Estimates, from a fitted model

Columns: ML-estimated enthalpy of formation [eV/atom]; ML-estimated bulk modulus [GPa]; ML-estimated volume per atom [Å³/atom]
W$_{1.62}$Pd$_{0.38}$: 0.06 308 15.66
Rh2Pb9: -0.09 49.8 26.2
Er1 I6 K1 Rb2: -1.68 11.3 46.0
Mn23B6: -0.21 183 10.32
Co10 Ge7 Ti3 Y2: -0.56 158 13.94
BSbW: -0.07 191 14.70
Ho1 Ni1 Sn4: -0.47 78 22.3
terbium(III) hydride: -0.63 85 9.78
Ga17 Ho2: -0.29 71 18.49
Hf1 K1 Na1 O3: -2.85 67 15.27
TeW3S7I6: -0.35 16.5 30.5
FeHCl: -0.63 23.2 14.72
Br2 Cl5 Cs3 Fe1 Zn1: -1.77 18.1 31.1
Br6 Ca1 O8 Ta4: -2.42 37.6 20.6
O3 Sr1 W1: -2.58 192 12.68
C2 Sc3 (space group No. 164): -0.70 106 15.60
Ga$_{0.168}$In$_{0.672}$Te: -0.43 28.3 32.6
LaClPd4: -0.90 106 18.84
RbPdCoF6: -2.16 44.2 15.00
Y2SeO6: -2.70 141 12.53
As1 C1 Li1 O1: -0.73 21.8 16.60
N1 Sn2: 0.07 56 19.68
Cu2 W5: 0.13 266 14.85
Zn2Ga4B4PbS15: -0.75 46.1 19.91